{"compound": "amorphous Si-Al-Y-Ti-O (cation ratio Si:Al:Y:Ti = 40:31:18:11)", "method": "an ML model of a learned potential", "mass per unit volume [g/cc]": 3.1}
{"compound": "FeNiAs₆", "space_group": "C2/m", "method": "ML-HSE06", "predicted energy gap [eV]": 0.0}
{"compound": "GaSb", "space_group": "P6₃mc", "system": "interstitial lithium (Liᵢ), at the chemical potential limit most favorable to the defect", "method": "ML-r2SCAN+rVV10 with HSE06 band edges", "remark": "further charges may be stable", "midgap formation energy [eV]": 0.6}
{"compound": "AgMg₂YO₄", "space_group": "I4̄2m", "system": "cobalt incorporated on the magnesium sublattice (Co_Mg)", "method": "ML-HSE06", "remark": "further charges may be stable", "E(1-/0) - E_VBM [eV]": 2.8}
{"compound": "film of NbGe₂ on H-terminated diamond(100)", "method": "ML-r2SCAN", "interface energy E_int [J m-2]": 1.7}
{"compound": "amorphous Al33Si32B18Ca17 oxide", "method": "ML-r2SCAN", "remark": "a learned potential made the glass", "DC dielectric constant": 6.4}
{"compound": "β-Al0.75In0.25GaO3/β-Al0.25In0.5Ga1.25O3 on β-In0.25Ga1.75O3(010)", "method": "an ML model of a dielectric-dependent hybrid + spin-orbit coupling", "remark": "this method failed a lab check", "band offset VBM(β-Al₀.₇₅In₀.₂₅GaO₃) − VBM(β-Al₀.₂₅In₀.₅Ga₁.₂₅O₃) [eV]": -0.1}
{"compound": "BaZn₁₁", "space_group": "I4₁/amd", "system": "(112)-oriented surface", "method": "ML-r2SCAN", "work function [eV]": 3.5}
{"compound": "film of V₃Sb(100) on Pd₃Sn₄(100) (C2/m)", "method": "ML-r2SCAN+rVV10", "remark": "this method failed a lab check", "separation work [J m-2]": 3.0}
{"compound": "amorphous Si-doped SrO (15 cation % Si)", "method": "ML-r2SCAN with HSE06's shift", "remark": "a learned potential made the glass; this method failed a lab check", "predicted Tauc-plot optical bandgap [eV]": 4.2}
{"compound": "InGaP₂(100) [zincblende (110)] with a Ge₂Sb₂Te₅(0001) overlayer", "method": "ML-r2SCAN+rVV10 with HSE06 band edges", "band offset VBM(Ge₂Sb₂Te₅) − VBM(InGaP₂) [eV]": 0.4}
{"compound": "film of Hf₃Rh₅ on 4H-SiC(0001̄)", "method": "ML-r2SCAN with HSE06 band edges", "remark": "this method failed a lab check", "n-type SBH [eV]": 1.3}